Machine-learning estimates, not calculations

## YAg (100)/Ni3Ge (110)
ML-estimated r2SCAN+rVV10 results
work of separation: 3.93 J/m²

## InF3 (10-14)/TiO2 (101) [I41/amd]
ML-estimated r2SCAN+rVV10 results
work of separation: 1.46 J/m²

## P63/mmc La(0001) on C2/c Y2SiO5(20-1)
ML-estimated r2SCAN+rVV10 results
remark: this method failed a lab check: work of separation
work of separation: 1.43 J/m²

## NiAs (10-10)/Nb3Si2 (100)
ML-estimated r2SCAN+rVV10 results
work of separation: 2.96 J/m²

## Ta4AlC3 (0001)/NaCl (100)
ML-estimated r2SCAN+rVV10 results
remark: this method failed a lab check: work of separation
work of separation: 0.34 J/m²

## ZrSi (111) (FeB structure)–Y (0001) interface
ML-estimated r2SCAN+rVV10 results
remark: this method has passed no lab check, and failed one on pairs that react
work of separation: 2.58 J/m²

## P63/mmc Ru(10-11) on I41md NbP(101)
ML-estimated r2SCAN+rVV10 results
work of separation: 4.88 J/m²

## Pm-3m YPt3(110) on P-6m2 NbN(10-10)
ML-estimated r2SCAN+rVV10 results
work of separation: 2.83 J/m²

## Fd-3m NdMg2(111) on P21/c Co2Al9(101)
ML-estimated r2SCAN+rVV10 results
work of separation: 2.67 J/m²

## PtCoO2 (01-12)/VH2 (110)
ML-estimated r2SCAN+rVV10 results
work of separation: 2.91 J/m²

## KHoS2 (10-14)/Ba2PbO4 (112)
ML-estimated r2SCAN+rVV10 results
work of separation: 0.75 J/m²

## TiSi2 (001) [Cmcm]/MnO2 (110)
ML-estimated r2SCAN+rVV10 results
remark: this method failed a lab check: work of separation
work of separation: 2.52 J/m²